Surrogate-model predictions

Nb3Pt(111) on MoB2(01-12) by ML-predicted r2SCAN+rVV10 => work per unit area to separate the interface into two free surfaces 4.62 J m⁻²
PrHg(110) on Bi2O2Te(101) by ML-predicted r2SCAN+rVV10 (remark: this method failed a lab check: work of separation) => work per unit area to separate the interface into two free surfaces 1.73 J m⁻²
Fm-3m DyH2(110) on P63mc ZnO(10-10) by ML-predicted r2SCAN+rVV10 (remark: this method failed a lab check: work of separation) => work per unit area to separate the interface into two free surfaces 2.02 J m⁻²
P4/mmm TiAl(101) on I4/mmm RbAgO(110) by ML-predicted r2SCAN+rVV10 (remark: this method failed a lab check: work of separation) => work per unit area to separate the interface into two free surfaces 1.29 J m⁻²